Surrogate-model predictions

{"compound": "Pm-3n V3Sn(100) on I4/mcm Ni2B(110)", "method": "estimated r2SCAN+rVV10", "work of separation per unit area [J/m²]": 4.37}
{"compound": "bcc Mo(110) on hexagonal MgB2(10-10)", "method": "estimated r2SCAN+rVV10", "work of separation per unit area [J/m²]": 5.23}
{"compound": "P63mc BeO(11-20) on R3m Ga3PO7(11-20)", "method": "estimated r2SCAN+rVV10", "work of separation per unit area [J/m²]": 1.65}
{"compound": "rhombohedral RbSmO2(0001) on rhombohedral Al2O3(0001)", "method": "estimated r2SCAN+rVV10", "work of separation per unit area [J/m²]": 0.8}
{"compound": "fcc Ag(110) on cubic GeTe(110)", "method": "estimated r2SCAN+rVV10", "remark": "this method failed a lab check: work of separation", "work of separation per unit area [J/m²]": 1.23}
{"compound": "Ta(110)–LaGaO3(120) interface", "method": "estimated r2SCAN+rVV10", "remark": "this method failed a lab check: a work of adhesion's change between two substrates", "interface separation energy [J/m²]": 2.61}
{"compound": "tetragonal Ta4N5(100) on cubic HfO2(111)", "method": "estimated r2SCAN+rVV10", "remark": "this method failed a lab check: work of separation", "work of separation per unit area [J/m²]": 1.54}
{"compound": "Pm-3m SrMg(100) on Fm-3m KBr(100)", "method": "estimated r2SCAN+rVV10", "remark": "this method failed a lab check: work of separation", "work of separation per unit area [J/m²]": 0.24}
{"compound": "hexagonal Sr(0001) on hexagonal Re(0001)", "method": "estimated r2SCAN+rVV10", "work of separation per unit area [J/m²]": 2.32}
{"compound": "orthorhombic KNbO3(100) on hexagonal InGaO3(0001)", "method": "estimated r2SCAN+rVV10", "work of separation per unit area [J/m²]": 1.62}
{"compound": "tetragonal AgGaS2(110) on tetragonal PtS(110)", "method": "estimated r2SCAN+rVV10", "work of separation per unit area [J/m²]": 0.84}
{"compound": "orthorhombic MoO3(100) on rhombohedral NaErS2(10-11)", "method": "estimated r2SCAN+rVV10", "work of separation per unit area [J/m²]": 0.59}
{"compound": "fcc Cu(111) on cubic Ti2C(110)", "method": "estimated r2SCAN+rVV10", "work of separation per unit area [J/m²]": 3.53}
{"compound": "Re(0001) on Sr-ended SrZrO3(010) (orthorhombic perovskite structure)", "method": "estimated r2SCAN+rVV10", "remark": "this method failed a lab check: a work of adhesion's change between two substrates", "interface separation energy [J/m²]": 0.99}
{"compound": "tetragonal Ta2Si(112) on cubic LaCd(111)", "method": "estimated r2SCAN+rVV10", "work of separation per unit area [J/m²]": 2.69}
{"compound": "P-3m1 PdTe2(0001) on P4/mmm FePt(101)", "method": "estimated r2SCAN+rVV10", "work of separation per unit area [J/m²]": 1.85}
{"compound": "cubic YPo(100) on fcc Ag(100)", "method": "estimated r2SCAN+rVV10", "work of separation per unit area [J/m²]": 1.26}
{"compound": "Ag(001)–Zr-terminated SrZrO3(101) interface", "method": "estimated r2SCAN+rVV10", "remark": "this method failed a lab check: a work of adhesion's change between two substrates", "interface separation energy [J/m²]": 1.05}
{"compound": "P-31m Ta2N(10-10) on P2/c InTaO4(010)", "method": "estimated r2SCAN+rVV10", "remark": "this method failed a lab check: work of separation", "work of separation per unit area [J/m²]": 3.24}
{"compound": "Fd-3m Bi2Ir2O7(100) on Im-3m Mo(100)", "method": "estimated r2SCAN+rVV10", "work of separation per unit area [J/m²]": 4.03}
{"compound": "P63/mmc ScTe(10-10) on P63/mmc RhTe(10-11)", "method": "estimated r2SCAN+rVV10", "work of separation per unit area [J/m²]": 1.13}
{"compound": "fcc Cu(100) on cubic ScPdSb(110)", "method": "estimated r2SCAN+rVV10", "remark": "this method failed a lab check: work of separation", "work of separation per unit area [J/m²]": 2.55}
{"compound": "hexagonal FeSn(20-21) on cubic TiIr3(110)", "method": "estimated r2SCAN+rVV10", "work of separation per unit area [J/m²]": 3.56}
{"compound": "cubic SrHg(111) on monoclinic ZnV2O6(001)", "method": "estimated r2SCAN+rVV10", "remark": "this method failed a lab check: work of separation", "work of separation per unit area [J/m²]": 2.09}
{"compound": "P4/mmm TlAlF4(001) on Fm-3m LaN(100)", "method": "estimated r2SCAN+rVV10", "work of separation per unit area [J/m²]": 0.55}
{"compound": "β′-NbRu(101) on zinc-blende AlSb(100)", "method": "estimated r2SCAN+rVV10", "remark": "this method failed a lab check: work of separation", "work of separation per unit area [J/m²]": 2.57}
{"compound": "P-6m2 NbN(10-10) on Fd-3m NdPt2(111)", "method": "estimated r2SCAN+rVV10", "work of separation per unit area [J/m²]": 2.43}
{"compound": "orthorhombic Cr3C2(001) on fcc Th(111)", "method": "estimated r2SCAN+rVV10", "work of separation per unit area [J/m²]": 3.56}
{"compound": "trigonal Pr2O2Se(0001) on trigonal Ac2O3(01-11)", "method": "estimated r2SCAN+rVV10", "work of separation per unit area [J/m²]": 1.41}
{"compound": "hexagonal HfB2(0001) on rhombohedral RbErO2(10-14)", "method": "estimated r2SCAN+rVV10", "remark": "this method failed a lab check: work of separation", "work of separation per unit area [J/m²]": 1.55}
{"compound": "P-6m2 TaN(10-10) on Pm-3m BaSnO3(100)", "method": "estimated r2SCAN+rVV10", "remark": "this method failed a lab check: work of separation", "work of separation per unit area [J/m²]": 2.17}
{"compound": "Sr(001)–YAlO3(010) interface", "method": "estimated r2SCAN+rVV10", "remark": "this method failed a lab check: a work of adhesion's change between two substrates", "interface separation energy [J/m²]": 2.38}